Surrogate-model predictions

crystal & case & theory & remark & E(+1/0) − E_VBM [eV] \\
\hline
4H-SiC & nearest-neighbor pair of a fluorine atom at an interstitial site and selenium at a carbon site & ML-estimated HSE06 & shallow levels aren't counted & 2.86 \\